Estimated by a model fitted to DFT

estimated HSE06 predicts that an extra Li atom between lattice sites directly beside one Si atom in place of a host Hf atom in monoclinic HfO2 has a binding energy in the neutral charge state of 1.8 eV. ML-estimated HSE06 gives substitutional Ta on the Al site in the first coordination shell of substitutional N on the O site in α-Al2O3 a reaction energy gain for N_O(+3) + Ta_Al(+2) → N_O–Ta_Al(+5) of -2 eV. estimated HSE06 predicts that the Ag_La-H_i complex in A-La2O3 has a binding energy (positive if they attract) (Ag_La(-2) + H_i(+1) → Ag_La–H_i(-1)) of 0.88 eV. ML-HSE06 predicts that the nearest-neighbour pair of substitutional Zn on the Ga site and one Lu atom in place of a host Ga atom in hexagonal GaN has a binding energy (positive if they attract) (Lu_Ga(0) + Zn_Ga(0) → Lu_Ga–Zn_Ga(0)) of 0.11 eV. surrogate HSE06 predicts that the La_Si-Pt_Si pair in 4H-SiC in P63mc has a binding energy associated with La_Si(-1) + Pt_Si(-1) → La_Si–Pt_Si(-2) of -0.04 eV. estimated HSE06 gives Si on Al's site next to Ta on Al's site in w-AlN a binding energy for Si_Al(+1) + Ta_Al(0) → Si_Al–Ta_Al(+1) of 0.21 eV. ML-estimated HSE06 gives the nearest-neighbour configuration of a single Li interstitial and a single Ba atom replacing Si in α-quartz SiO2 a stabilization energy of the pair in Ba_Si(-1) + Li_i(+1) → Ba_Si–Li_i(0) of 2.07 eV. ML-estimated HSE06 predicts that the 1NN complex of Te occupying one Ge site with Si on the Ge sublattice in diamond-cubic Ge in Fd-3m has a binding energy for Si_Ge(0) + Te_Ge(+2) → Si_Ge–Te_Ge(+2) of -0.08 eV. ML-HSE06 predicts that the nearest-neighbour pair of an interstitial H atom and substitutional C on the Ge site in hexagonal GeO2 has an energy released by the reaction C_Ge(0) + H_i(-1) → C_Ge–H_i(-1) of 1.66 eV. ML-estimated HSE06 predicts that a H atom at an interstitial site beside Zn substituting for Ti in tetragonal SrTiO3 in I4/mcm has a defect-pair binding energy for Zn_Ti(-2) + H_i(+1) → Zn_Ti–H_i(-1) of 0.27 eV. surrogate HSE06 gives a complex of a Si atom occupying a N site and a K_i interstitial in β-Si3N4 a charge-conserving binding energy for Si_N(+1) + K_i(+1) → Si_N–K_i(+2) of -0.46 eV. ML-predicted HSE06 predicts that a complex of Se replacing an O atom and Ti in place of one Zr atom in Hf0.5Zr0.5O2 in hafnia's polar orthorhombic form, with Hf and Zr in alternate (001) planes has an energy released by the reaction Se_O(+2) + Ti_Zr(0) → Se_O–Ti_Zr(+2) of 0.92 eV. surrogate HSE06 gives Y substituting for Cd and I substituting for Te side by side in zinc-blende CdTe a binding energy with the Fermi level at the conduction band's bottom of -0.01 eV. ML-predicted HSE06 gives F on As's site next to interstitial Cl in cubic GaAs a binding energy when E_F lies at the conduction band's bottom of 1.46 eV. ML-estimated HSE06 gives the C_O-Fe_Ga complex in β-Ga2O3 a binding energy (positive if they attract) (Fermi level at the conduction band's bottom) of -0.47 eV. ML-predicted HSE06 predicts that interstitial N beside an extra, interstitial Be atom in InGaZnO4 in P2/m (an ordered alloy) has a complex binding energy, Be_i(+2) + N_i(+1) → Be_i–N_i(+3) of -0.34 eV.